Properties predicted by machine learning for possibly hypothetical materials (not simulated directly):

Task: estimate the ML-r²SCAN+U+rVV10 result for TlNb3VCl11 [Pnma].
Answer: electron effective mass m* 16 mₑ